These calculated values have been blurred a little, so none is exact

approximate DFT-HSE06 run on θ-Al2O3, diffusion of interstitial nickel, neutral charge state finished: migration barrier height along [0 1 0] = 0.38 eV
approximate DFT-HSE06 run on HfZrO4 [Pc], Sc on Hf's site next to Y on Zr's site, an ordered alloy finished: E_b (positive means attraction) for n-type limit, E_F = E_c = -0.24 eV
approximate DFT-r2SCAN run on zinc-blende BN, diffusion of interstitial gold, 1+ charge state finished: three-dimensional migration energy = 3.5 eV
approximate DFT-HSE06 run on ferroelectric orthorhombic HfO2, N_O–Si_Hf (remark: some electrons of N_O–Si_Hf(-2) may be the host's own; some electrons of N_O–Si_Hf(-3) may be the host's own) finished: (2-/3-) charge transition level above the VBM = 4.87 eV
approximate DFT-HSE06 run on wurtzite GaN [P63mc], Al_Ga–Zn_Ga finished: E_b (positive means attraction) for Al_Ga× + Zn_Ga× → (Al_Ga-Zn_Ga)× = -0.28 eV
approximate DFT-HSE06 run on diamond (C), As_C–P_C (remark: As_C–P_C(-1) has rearranged away from the named sites; the host may rearrange around As_C–P_C(-1); As_C–P_C(-2) has rearranged away from the named sites; the host may rearrange around As_C–P_C(-2)) finished: (-/2-) charge transition level above the VBM = 4.83 eV
approximate DFT-HSE06 run on hexagonal La2O3, N_O–H_i (remark: the host may rearrange around N_O–H_i(+2)) finished: (2+/0) charge transition level above the VBM = 1.22 eV
approximate DFT-r2SCAN run on fcc Al, V_Al-mediated Au_Al diffusion finished: three-dimensional migration energy = 0.48 eV
approximate DFT-HSE06 run on zinc-blende SZn, V_S-mediated O_S diffusion, 2+ charge state finished: three-dimensional migration energy = 1.9 eV
approximate DFT-r2SCAN run on bixbyite O3Sc2, V_Sc-mediated Hf_Sc diffusion, 2- charge state finished: three-dimensional migration energy = 3.12 eV
approximate DFT-HSE06 run on beta-Ga2O3, Ge_Ga–Ti_Ga finished: E_b (positive means attraction) for Ge_Ga• + Ti_Ga• → (Ge_Ga-Ti_Ga)•• = -0.1 eV
approximate DFT-HSE06 run on cubic Y2O3 [Ia-3], Zr on Y's site next to a vacancy of Y (remark: at or just beyond a band edge in HSE06) finished: (2-/3-) charge transition level above the VBM = 6.52 eV